Mo(110)/C(001) (diamond type) interface | ML-r2SCAN+rVV10 with HSE06 band edges | n-type Schottky barrier height: 4.25 eV
CoAl(110) on BaF2(111) (fluorite structure) | ML-r2SCAN+rVV10 with HSE06 band edges | n-type Schottky barrier height: 3.04 eV
CuZn(110)/monoclinic tungsten trioxide-type WO3(001) interface | ML-r2SCAN+rVV10 with HSE06 band edges | n-type Schottky barrier height: 0.22 eV
Pd(111)/rock salt-type LiF(001) interface | ML-r2SCAN+rVV10 with HSE06 band edges | n-type Schottky barrier height: 6.60 eV
Ag(001)/rock salt-type KBr(001) interface | ML-r2SCAN+rVV10 with HSE06 band edges | n-type Schottky barrier height: 2.16 eV
Nb(110)/monoclinic tungsten trioxide-type WO3(010) interface | ML-r2SCAN+rVV10 with HSE06 band edges | n-type Schottky barrier height: -0.14 eV
K(110)/GeO2(110) (rutile type) interface | ML-r2SCAN+rVV10 with HSE06 band edges | n-type Schottky barrier height: 0.06 eV
Pb(001)/B-type pentoxide-type Ta2O5(111) interface | ML-r2SCAN+rVV10 with HSE06 band edges | n-type Schottky barrier height: 0.87 eV
Cu(111)/K-terminated cubic perovskite-type KMgF3(001) interface | ML-r2SCAN+rVV10 with HSE06 band edges | n-type Schottky barrier height: 5.79 eV
Os(0001)/bixbyite-type Y2O3(110) interface | ML-r2SCAN+rVV10 with HSE06 band edges | n-type Schottky barrier height: 2.54 eV
Rh(111)/rock salt-type KCl(001) interface | ML-r2SCAN+rVV10 with HSE06 band edges | n-type Schottky barrier height: 2.91 eV
Sn(100)/β-NaFeO2-type LiGaO2(100) interface | ML-r2SCAN+rVV10 with HSE06 band edges | n-type Schottky barrier height: 1.62 eV